Values estimated by a neural network for materials that may not exist (not calculations)

| crystal | space group | case | functional | remark | result |
|---|---|---|---|---|---|
| monoclinic palladium selenate (PdSeO4) | C2/c | (110) facet, from the bulk band edges | ML-DFT-r2SCAN | - | ionization energy 7.12 eV |
| tetragonal B2SbAs | I-42d | (001) facet | ML-r2SCAN+rVV10 | - | surface energy 1.60 J/m² |
| Zr6Al12Zn3Ga4Si8 | Cm | - | ML-DFT-r2SCAN | - | predicted band gap 0.00 eV |
| BaCoTaO6 | P312 | at 300 K | ML-r2SCAN+U | - | isotopically pure lattice thermal conductivity 3.08 W/(m K) |
| HfZrTaAlOx glass (Hf:Zr:Ta:Al = 35:28:24:13) | - | - | ML-r2SCAN+rVV10 | a learned potential made the glass | density 7.36 g/cm³ |
| rhombohedral magnesium terbium selenide (Mg3Tb2Se6) | R3 | - | ML-r2SCAN+rVV10 | - | mean lattice thermal conductivity with one isotope of each element at 300 K by the Boltzmann equation in r2SCAN 1.67 W/(m K) |
| BaHgP2O7 | P-1 | - | ML-DFT-r2SCAN | - | static dielectric constant 10.9 |
| monoclinic Y11Nb2Al9Pd12Pt | C2/m | - | ML-DFT-PBEsol | - | phonon-limited resistivity at 300 K 92 μΩ cm |